Y2SiTe4 (R-3m), at 300 K by ML-r²SCAN+rVV10 -> lattice thermal conductivity without isotope scattering 1.77 W m⁻¹ K⁻¹